Q: What does ML-r2SCAN meta-GGA give for Zr6Pb2N3Sn4 (space group R-3m)?
A: The cohesive energy is 5.3 eV/atom.

Q: What does ML-r2SCAN meta-GGA give for La6Fe12B12H2Ru (space group Fmmm)?
A: The longitudinal sound speed is 5.8 km/s.

Task: estimate the ML-r2SCAN meta-GGA result for hexagonal YRuSb (space group P63mc, no. 186).
Answer: volume 21 Å³ per atom

Q: What does ML-r2SCAN meta-GGA give for Ni3Ag (space group Imm2)?
A: The net magnetic moment is 0.48 μB per atom.